* Na2(NH3)4SO4 (space group Pmm2): ML-r2SCAN+rVV10 predicted gap slope with log volume -3.18 eV
* triclinic MgCa$_{3}$Bi$_{4}$O$_{12}$ (space group P1, triclinic): ML-r2SCAN shifted to the HSE06 gap onset of direct absorption at 1 per μm 2.04 eV
* monoclinic NiMoO$_{3}$ (space group Pm, monoclinic): ML-r2SCAN+U distance to the next valence band of its spin 0.102 eV
* orthorhombic PbC$_{4}$O$_{7}$ (space group Pmn2$_{1}$, orthorhombic): ML-r2SCAN and HSE06 size of hydrostatic d 7.02 pC/N
* Pm-3m PrB6(111) on F-43m BAs(110): ML-r2SCAN+rVV10 shortest distance across 1.78 Å
* orthorhombic Ta$_{2}$Ti$_{4}$NbOs$_{3}$O$_{12}$ (space group Pmm2, orthorhombic): ML-r2SCAN meta-GGA permittivity at 633 nm (ε1) 8.7
* Ti3RhSn2 (space group P4/mmm): ML-r2SCAN meta-GGA mean sound speed 3.26 km/s
* monoclinic Rb$_{2}$Lu$_{2}$As$_{2}$O (space group C2/m, monoclinic): ML-HSE06 hybrid DFT predicted band gap with spin-orbit coupling 1.60 eV
* WPd6Cu (space group P4/mmm): ML-r2SCAN meta-GGA width of hyperbolic range 0.000 eV
* TaAs(101) (I4$_{1}$md)/Ti$_{3}$Al(0001) (P6$_{3}$/mmc) interface: ML-r2SCAN+rVV10 shortest distance across 2.47 Å
* monoclinic Cu$_{2}$HgSiTe$_{3}$S (space group Cm, monoclinic), Ni$_\text{Cu}$ defect, growth conditions giving the lowest defect formation energy: ML-r2SCAN+rVV10 with HSE06 band edges (remark: further charges may be stable) formation energy with Fermi level at valence band top (charge 0) 1.08 eV
* orthorhombic ZrGeTe$_{3}$O (space group Cmc2$_{1}$, orthorhombic): ML-r2SCAN+rVV10 and r2SCAN hole polaron mass 0.47 m_e
* rhombohedral Sc$_{4}$Ag$_{2}$AuZn (space group R$\bar{3}$m, rhombohedral): ML-r2SCAN meta-GGA resistivity times mean free path 12.4 ×10⁻¹⁶ Ω m²
* Na3Mg2US6 (space group C2/m): ML-r2SCAN+rVV10 shifted to the HSE06 gap direct absorption at 589 nm 0.0 per μm
* rhombohedral Nb$_{2}$Zn$_{3}$Si (space group R$\bar{3}$m, rhombohedral): ML-r2SCAN meta-GGA resistivity times mean free path 29.6 ×10⁻¹⁶ Ω m²
* monoclinic C$_{32}$H$_{20}$F$_{4}$Cu$_{2}$Nb$_{2}$O$_{8}$ (space group C2/m, monoclinic): ML-r2SCAN+rVV10 shifted to the HSE06 gap direct absorption at 589 nm 0.0 per μm